Formula, Space group, Functional, Remark, Result
Nb(110) bonded to W-ended tungsten carbide-type WC(0001), -, ML-r²SCAN+rVV10, this method failed a lab check, work of separation 5.22 J/m^2
Si3As2Se3, P21, ML-r²SCAN+rVV10, -, estimated electronic band gap 1.73 eV
a-HfO2 with a crystalline Ti3AlC4 metal gate, -, ML-r2SCAN, a learned potential made the glass; this method failed a lab check, gate electrode EWF 3.52 eV
Ga(010) bonded to rutile-type SnO2(110), -, ML-r²SCAN+rVV10, this method failed a lab check, work of separation 1.62 J/m^2